Please note that all values here are machine-learned estimates of the indicated method's results, not actual calculations or measurements. Some random noise has been added.

Property: interfacial segregation energy (energy at the preferred interface site, taking the semiconductor interior as zero); system: one Cr atom in an interstitial position at the SiGe(001) face beneath a layer of Y3Au2 (remark: an idealized interface); ML-r2SCAN value: -1.3 eV.
[ML-r2SCAN] The dopant segregation energy (positive if the dopant prefers the semiconductor interior to every interface site) for a single F interstitial where NbB (relaxed from COD 1511254) meets Ge(111) (remark: an idealized interface) is about -1.85 eV.
ML-HSE06 puts the pairwise binding energy for Ge (Fd-3m) with a single Ca atom replacing Ge sitting right next to the Ta_i defect (remark: all defects neutral) at about 2.2 eV.
Note that the ML-HSE06 defect-pair binding energy (all species neutral, positive for attraction) for a vacancy on the W sublattice immediately neighbouring Cl occupying one S site in WS2 (P63/mmc) is about 1.50 eV.
For the bulk-to-interface transfer energy (dopant energy at the best interface site minus that in the semiconductor) of interstitial Al at the interface that Si(111) forms with Mo3P (remark: an idealized interface), ML-r2SCAN yields about -2.6 eV.
For the pairwise binding energy of a single H atom replacing As and interstitial vanadium side by side in BAs (F-43m) (remark: all defects neutral), ML-HSE06 yields about 3.1 eV.
Result for the Cu(111)/lithium niobate-type LiNbO3(11-20) junction incorporating 0.13 ML of F (remark: not checked against measurements), ML-r2SCAN level, relaxed work of separation: 0.99 J/m2.
The table lists the ML-HSE06 binding energy (cost of moving the two defects far apart, all species neutral) for the 1NN complex of Pt occupying one Ge site with the P-on-Ge substitution in quartz-type GeO2 as about 4.04 eV.
